Estimates, from a fitted model

ML-estimated Debye temperature [kelvin]:
YCoSn₅ 255
Nb₀.₃Mo₀.₇B₂ 743
DyPdSe 218
VCoSiPt 297
Ni4SiAs3 345
V₂SnCo 388
SnTeSe 164
BaNiP 267
W₃Rh 326
O₀.₂₅Hf₄.₇₅Ga₀.₁₆Sn₃ 258
Nb₀.₄₇V₀.₅₃C 849
ZrAl₀.₂₆Ni₄.₇₄ 428
Nb₂Si 484
Au₀.₁₉Pd₀.₈₁Te₂ 205
Sc₂InFe 325
AuO 185
Si₂Mo₂Ru₃ (No. 160) 462
TmO₃Rh 419
TiRhSb 332
EuOs2Si2 283
SrAu₂P₂ 218
Li₂SiPd₃ 270
Co₀.₉Nb₀.₁P₃ 637
Lu₀.₉Zr₀.₁Cl₃ 181
CaCo₂B₉ 851
BaAg₂SnTe₂S₂ 158
Dy₁₁Lu₄In₉ 186
Yb₅Ni₂ 153
Tl(NiTe)₂ 162
BaInPt 177
RbCs₂P (No. 59) 118
GaS₂ 266